# Output of a DFT surrogate for real and hypothetical materials (not calculations)

Na2CuOsO6 (space group I4/m) / ML-r2SCAN+U / mh 2.91 m_0
PaNa₁₀H₇I₇Cl₁₄ (space group #62) / ML-r2SCAN+rVV10 / mh 40 m_0
Cu2PdF6 (space group C2/c) / ML-r²SCAN / mh 8.0 m_0
In₄Ca₅Te₄Se₇ (space group #44) / ML-r2SCAN+rVV10 / mh 0.77 m_0